# Learned estimates of DFT results for possibly hypothetical materials (not simulated directly)

When Ti_{Zn} in Zn4Se3S (P-43m) (growth conditions most conducive to defect formation) is calculated with ML-r2SCAN with HSE06 band edges (remark: further charges may be stable), the defect formation energy E^f for a mid-gap Fermi level is 1.1 eV. We ran an ML model of the study of a defect (r2SCAN, against HSE06's band edges) on P_{i} in magnesium methanide (Fm-3m) (remark: further charges may be stable) and found that its energy of formation of the defect with the Fermi energy at the gap centre, in the growth limit that favours it is 4.7 eV.